Machine-learning estimates, not calculations

formula  method  remark  ideal work of separation [J m-2]
Sn(100) in contact with TiB(210) (FeB structure)  ML-r2SCAN+rVV10  this method has passed no lab check, and failed one on pairs that react  2.4
TiW(110) [bcc (110)] deposited on LiTl(100)  ML-r2SCAN+rVV10  -  2.2
P4/mbm YB4(001) on Fm-3m K2PtCl6(100)  ML-r2SCAN+rVV10  this method failed a lab check: work of separation  1.3
NiAl(110) in contact with CeO₂(111) (fluorite structure)  ML-r2SCAN+rVV10  this method failed a lab check: a work of adhesion's change between two substrates  1.6
AgMg(110) in contact with Mo₂N(100) (anti-anatase structure)  ML-r2SCAN+rVV10  this method has passed no lab check, and failed one on pairs that react  2.2
P6/mmm LaGa2(10-12) on F-43m InP(100)  ML-r2SCAN+rVV10  this method failed a lab check: work of separation  2.3
YGe(001) deposited on cubic GeTe(100)  ML-r2SCAN+rVV10  this method failed a lab check: work of separation  1.2
TiTe₂(0001) deposited on Ti(101̄0)  ML-r2SCAN+rVV10  -  2.1
RbTbS₂(101̄4) deposited on Sm₂O₂Te(103)  ML-r2SCAN+rVV10  -  0.9
TiGe₂(010) deposited on Cs(100)  ML-r2SCAN+rVV10  -  1
Ca(110) deposited on Ba₃SnO(110)  ML-r2SCAN+rVV10  -  0.8
TiW(100) [bcc (100)] deposited on CaCd₂P₂(0001)  ML-r2SCAN+rVV10  this method failed a lab check: work of separation  2.2
TaN(101̄1) (P6̄m2) deposited on CrO₂(100)  ML-r2SCAN+rVV10  -  3.9
LiGa(111) deposited on WSe₂(0001)  ML-r2SCAN+rVV10  this method failed a lab check: work of separation  0.5
Fm-3m YSb(100) on P63/mmc Ti2AlN(10-10)  ML-r2SCAN+rVV10  -  1.1
NiSi(111) deposited on Hf₃Ge₂(110)  ML-r2SCAN+rVV10  -  4